Compound	Theory	Remark	Work of separation W_sep [J/m2]
Al(111) on Ti-ended Ti3AlC2(0001) (312 MAX structure)	ML-r2SCAN+rVV10	this method failed a lab check	3.74
AgMg(110) on a B-terminated Mo2B(001) substrate	ML-r2SCAN+rVV10	this method failed a lab check	2.54
Pb(111) on a Pt2Si(101) substrate	ML-r2SCAN+rVV10	this method failed a lab check	1.72
Rh(001) on a ZrC(110) substrate	ML-r2SCAN+rVV10	this method failed a lab check	5.05
CuAu(101) on a ThO2(110) substrate	ML-r2SCAN+rVV10	this method failed a lab check	0.93
Re(0001) on a RhSi(110) substrate	ML-r2SCAN+rVV10	this method failed a lab check	4.01
Ni(001) on a TaC(110) substrate	ML-r2SCAN+rVV10	this method failed a lab check	4.75
Sr(111) on a VC(110) substrate	ML-r2SCAN+rVV10	this method failed a lab check	2.67
CuPd(110) on a LaPO4(001) substrate	ML-r2SCAN+rVV10	this method failed a lab check	0.84
CuZn(110) on a CaSnO3(001) substrate	ML-r2SCAN+rVV10	this method failed a lab check	1.43
Na(110) on a ZrN(001) substrate	ML-r2SCAN+rVV10	this method failed a lab check	0.72
Bi(0001) on a MgTiO3(0001) substrate	ML-r2SCAN+rVV10	this method failed a lab check	0.39
Ru(0001) on a Ta-terminated TaB2(0001) substrate	ML-r2SCAN+rVV10	this method failed a lab check	6.18
Rh(001) on an AlN(11−20) substrate	ML-r2SCAN+rVV10	this method failed a lab check	2.72
Ag(001) on LiTaO3(11−20) (lithium niobate structure)	ML-r2SCAN+rVV10	this method failed a lab check	0.73
Zn(0001) on a Ta-terminated TaB2(0001) substrate	ML-r2SCAN+rVV10	this method failed a lab check	3.49
CuZn(110) on a BaF2(110) substrate	ML-r2SCAN+rVV10	this method failed a lab check	0.39
Cu3Au(111) on WO3(−101) (monoclinic tungsten trioxide structure)	ML-r2SCAN+rVV10	this method failed a lab check	0.63
Tl(0001) on InTaO4(−111) (wolframite structure)	ML-r2SCAN+rVV10	this method failed a lab check	0.63
Ag(111) on a MgB2(10−11) substrate	ML-r2SCAN+rVV10	this method failed a lab check	2.02
RuAl(110) on a WO3(−101) substrate	ML-r2SCAN+rVV10	this method failed a lab check	0.90
Mo(110) on BeAl2O4(101) (olivine structure)	ML-r2SCAN+rVV10	this method failed a lab check	1.83
Na(110) on a C-terminated W2C(110) substrate	ML-r2SCAN+rVV10	this method failed a lab check	1.50
Bi(0001) on a Ta2B(101) substrate	ML-r2SCAN+rVV10	this method failed a lab check	2.12
Zn(0001) on TiO2(110) (brookite structure)	ML-r2SCAN+rVV10	this method failed a lab check	0.60
Pb(111) on a rock salt-type TaN(110) substrate	ML-r2SCAN+rVV10	this method failed a lab check	1.98
Al3Sc(111) on a LaPO4(010) substrate	ML-r2SCAN+rVV10	this method failed a lab check	0.62
AgMg(110) on a layered boron nitride-type BN(0001) substrate	ML-r2SCAN+rVV10	this method failed a lab check	0.30
K(110) on Al2O3(01−12) (corundum structure)	ML-r2SCAN+rVV10	this method failed a lab check	0.57
Pt(001) on CoSi2(110) (fluorite structure)	ML-r2SCAN+rVV10	this method failed a lab check	4.77
Au(001) on a VC(110) substrate	ML-r2SCAN+rVV10	this method failed a lab check	2.74
Sr(001) on Sr-ended SrHfO3(101) (orthorhombic perovskite structure)	ML-r2SCAN+rVV10	this method failed a lab check	0.88